ML-r²SCAN+rVV10 predicts that Rb₅Zn₃As₁₀ (Cmce, #64) (300 K) has a median v_g of heat-carrying phonons of 1.45 km s⁻¹.